Rough figures, taken from calculations and perturbed at random

Within approximate HSE06, the nearest-neighbour configuration of the La-on-Hf substitution and Ta occupying one Hf site in HfO2 [Pca21] (remark: some electrons of La_Hf–Ta_Hf(-6) may be the host's own; La_Hf–Ta_Hf(-6) may not be converged; some electrons of Ta_Hf(-5) may be the host's own; Ta_Hf(-5) may not be converged) is found to have a binding energy with the Fermi level at the conduction band's bottom of -0.3 eV.